At the ML-r2SCAN level, YZrO$_2$N (C2/m) shows an effective mass of holes of 1.9 m_0. According to ML-r²SCAN+rVV10, CsScSiS$_4$ (P2$_1$/m) has a predicted bandgap energy of 2.4 eV. At the ML-r2SCAN level, crystalline W$_3$MoN$_4$ on amorphous HfSiO$_4$, with 7 interfacial O atoms per nm² (remark: a learned potential made the glass; this method failed a lab check) shows an effective metal work function of 5.7 eV. According to ML-r2SCAN, Ba15Zn20In8Sn12 (Pm) has a predicted bandgap energy of 0.0 eV. According to ML-HSE06 with spin–orbit coupling, CdSTe (Te content 37.5%)/Hg$_{0.25}$Zn$_{0.75}$S$_{0.0625}$Se$_{0.0625}$Te$_{0.875}$, strained to Al$_{0.5625}$Ga$_{0.4375}$Sb (001) (remark: this method failed a lab check) has a CBO (Hg$_{0.25}$Zn$_{0.75}$S$_{0.0625}$Se$_{0.0625}$Te$_{0.875}$ relative to CdS$_{0.625}$Te$_{0.375}$) of 0.4 eV. According to ML-r²SCAN+rVV10 with HSE06 band edges, the TaS$_2$–single-layer BiOI interface (remark: this method failed a lab check) has a Schottky barrier Φ$_n$ of 1.2 eV. According to ML-r²SCAN+rVV10, HfO$_2$-Nb$_2$O$_5$-SiO$_2$ glass (molar ratio 80:8.1:11.9) (remark: a learned potential made the glass) has a formation energy of -3.5 eV per atom. According to ML-r²SCAN+rVV10, Ti$_2$S$_3$ (2L) (remark: this method failed a lab check) has a W$_{sep}$ of 0.36 J/m². According to ML-r2SCAN, Li$_2$CdGeO$_4$ (Pmn2$_1$) has an effective mass of holes of 3 m_0. According to ML-r2SCAN, Cr$_3$Si (P$\bar{3}$m1) has a heat of formation of -0.1 eV per atom. At the ML-r²SCAN+rVV10 level, SnO$_2$-ZnO-WO$_3$ glass (molar ratio 50:44:6) (remark: a learned potential made the glass) shows an elastic modulus (E) of 111 GPa. At the ML-r²SCAN+rVV10 level, BaSr$_{10}$S$_3$O$_8$ (Aem2) (remark: without LO-TO splitting) shows a highest phonon wavenumber at q = 0 (without LO–TO splitting) of 441 cm^-1. At the ML-r²SCAN+rVV10 level, 2L-La$_2$GeBr$_2$ (SG 166) (remark: this method failed a lab check) shows a W$_{sep}$ of 0.20 J/m². According to ML-r²SCAN+rVV10 with HSE06 band edges, the point defect V$_\text{F}$ in CaAg$_2$F$_6$ (P6$_3$cm) (remark: further charges may be stable) has a (-1/0) thermodynamic transition level above the valence band edge of 2.6 eV. According to ML-r²SCAN with HSE06 band edges, 4H-SiC(0001) with a TiN overlayer (remark: this method failed a lab check) has a Schottky barrier Φ$_n$ of 1.7 eV. At the ML-r2SCAN level, a (10$\bar{2}$)-oriented surface of Sr$_3$Ga$_2$O$_6$ (P2$_1$) shows a valence band maximum below the vacuum level of 4.6 eV. According to ML-DD-r²SCANH with spin-orbit coupling, BeB$_2$S$_4$ (I$\bar{4}$2m) has a predicted bandgap energy of 3.3 eV. At the ML-r²SCAN+rVV10 with HSE06 band edges level, a half-Heusler HoNiSb(110)/trigonal Si$_3$N$_4$(10$\bar{1}$0) junction (remark: 4f levels left out) shows a VBO (HoNiSb relative to Si$_3$N$_4$) of 2.2 eV. According to ML-r²SCAN+rVV10, C$_{14}$H$_{12}$O$_8$Ru$_4$ (P$\bar{1}$) has an effective mass of holes of 15 m_0. According to ML-r2SCAN, a (01$\bar{1}$8)-oriented surface of Zr$_2$Zn$_2$C$_3$ (R$\bar{3}$m) has a workfunction of 4.0 eV. At the ML-r²SCAN+rVV10 level, a (010)-oriented surface of LiBiTi$_2$O$_6$ (Pmc2$_1$) shows a valence band maximum below the vacuum level of 6.7 eV. At the ML-r2SCAN level, Rb$_2$KZrOF$_5$ (Pnma) shows a G of 18 GPa. At the ML-r2SCAN level, BiAlGeO5 (C2/c) shows a mean κ$_{lat}$ at 300 K with no phonon–isotope scattering (r2SCAN phonon BTE) of 5 W/(m·K). According to ML-r2SCAN, a (100)-oriented surface of CaGeAs$_2$ (Pbcn) has a valence band maximum below the vacuum level of 3.8 eV. At the ML-DD-RSH-CAM with spin-orbit coupling level, Ba$_2$SnBi$_2$Te$_7$ (Aem2) shows a predicted bandgap energy of 0.5 eV. According to ML-r2SCAN, Mn$_6$Nb$_{15}$OsN$_{23}$ (Cm) has a heat of formation of -1.0 eV per atom. According to ML-r²SCAN+rVV10, a (111)-oriented surface of B$_3$N$_3$H$_{12}$ (Pbcm) has a valence band maximum below the vacuum level of 6.7 eV. At the ML-r²SCAN+U and HSE06 level, SrMn4Zn2F14 (P-1) shows an ε$_∞$ of 2.2. At the ML-r2SCAN level, Ti5Ir6Ga (P4/mmm) shows a G of 103 GPa. At the ML-r²SCAN+U level, a (10$\bar{1}$)-oriented surface of NiF$_3$ (C2/c) shows a surface energy per unit area of 0.6 J/m². At the ML-r²SCAN+rVV10 level, orthorhombic AuSn$_4$(110) deposited on hexagonal BaAgP(11$\bar{2}$0) (remark: this method failed a lab check) shows an ideal work of separation of 1.1 J/m². According to ML-r²SCAN+rVV10, the (100) surface of Lu3ZrRu3O10 (P4/mmm) has a workfunction of 3.8 eV.